Estimated by a model fitted to DFT

ML-estimated HSE run on rutile SnO2, Mo–Sb complex (Mo_{Sn}–Sb_{Sn}) finished: binding energy (positive if they attract) (Fermi level at the valence band's top) = -0.67 eV
ML-HSE run on tetragonal SrTiO3, Sc–Ta complex (Sc_{Sr}–Ta_{Sr}) finished: binding energy (positive if they attract) (Sc_Sr(0) + Ta_Sr(+1) → Sc_Sr–Ta_Sr(+1)) = -0.03 eV
estimated HSE run on MgO (space group Fm-3m), defect pair of Sc substituting for Mg and a vanadium interstitial defect finished: binding energy (positive if they attract) (Fermi level at mid-gap) = -0.86 eV
ML-predicted HSE run on alpha-Al2O3 (space group R-3c), Ga on Al's site next to Re on Al's site finished: binding energy (positive if they attract) (Ga_Al(-2) + Re_Al(-1) → Ga_Al–Re_Al(-3)) = 0.14 eV